{"compound": "Na₆HfSnO₇", "space_group": "No. 2", "system": "(100) surface plane", "method": "ML-r2SCAN+rVV10", "predicted Eg,surf [eV]": 2.97}
{"compound": "LiScMo2O8", "space_group": "P-3m1", "system": "(10-12) surface", "method": "ML-r2SCAN", "predicted Eg,surf [eV]": 3.63}
{"compound": "KTcO₄", "space_group": "No. 88", "system": "(112) surface plane", "method": "ML-r2SCAN", "predicted Eg,surf [eV]": 3.43}
{"compound": "Sr3Sn2O7", "space_group": "Ccce", "system": "(001) surface", "method": "ML-r2SCAN", "predicted Eg,surf [eV]": 2.62}
{"compound": "LaAgSn₂S₄", "space_group": "No. 10", "system": "(100) surface plane", "method": "ML-r2SCAN", "predicted Eg,surf [eV]": 0.91}
{"compound": "ZnCrP2O7", "space_group": "P-1", "system": "(101) surface", "method": "ML-r2SCAN+U", "predicted Eg,surf [eV]": 1.63}
{"compound": "BaGeAsN", "space_group": "No. 157", "system": "(0001) surface plane", "method": "ML-r2SCAN", "predicted Eg,surf [eV]": 0.38}
{"compound": "Bi₂CuCoO₆", "space_group": "No. 2", "system": "(101) surface plane", "method": "ML-r2SCAN+U", "predicted Eg,surf [eV]": 0.41}